Estimates, from a fitted model

# ML-estimated volume per atom [Å³]; ML-estimated enthalpy of formation [eV/atom]
NpTc2 | 17.77 -0.07
Rb2UTa6Cl15O3 | 23.1 -1.93
NpSiPt3 | 17.17 -0.90
Pu2H4Sr | 16.07 -0.59
Na2PuCl5 | 25.3 -2.28
Th2CuAs3O12 | 14.42 -2.34
PuH2 | 12.56 -0.61
Rb7Na3Ac3MgF21 | 17.47 -3.57
LaPu4Co3 | 20.4 -0.16
Ba2UP2O9.4S0.6 | 16.19 -3.08
B5FLiNpO12 | 11.41 -2.69
UCrSi2GeIr3 | 15.45 -0.63
Np2AlPt | 21.9 -0.69
Cs6U0.8S0.2Mo4O18 | 20.3 -2.34
Ce6Sm3Pu6Tl2 | 29.7 -0.23
Na2U5WO19 | 15.13 -2.96